| compound | theory | remark | Young's modulus [GPa] |
|---|---|---|---|
| Ga<sub>81</sub>N<sub>19</sub> glass (ρ = 2.412 g/cm³) | ML-r2SCAN+rVV10 | a learned potential made the glass | 109 |
| 35.1Y<sub>2</sub>O<sub>3</sub>-36.5ZrO<sub>2</sub>-28.4BaO glass (mol%) | ML-r2SCAN+rVV10 | a learned potential made the glass | 90 |
| Mo<sub>71</sub>Ta<sub>20</sub>N<sub>9</sub> glass | ML-r²SCAN | a learned potential made the glass; the modulus is about 15% above a fully relaxed glass's | 178 |
| 63.1ZrO<sub>2</sub>-29.9TeO<sub>2</sub>-7Ga<sub>2</sub>O<sub>3</sub> glass (mol%) | ML-r2SCAN+rVV10 | a learned potential made the glass | 92 |
| 68.1Al<sub>2</sub>O<sub>3</sub>-31.9ZrO<sub>2</sub> glass (mol%) | ML-r2SCAN+rVV10 | a learned potential made the glass | 154 |
| Si<sub>44</sub>In<sub>16</sub>Te<sub>40</sub> glass | ML-r2SCAN+rVV10 | a learned potential made the glass | 36.4 |
| amorphous Sn40Al26As26Hf8 oxide | ML-r2SCAN+rVV10 | a learned potential made the glass | 117 |
| Sn<sub>47</sub>Te<sub>53</sub> glass | ML-r2SCAN+rVV10 | a learned potential made the glass | 25.1 |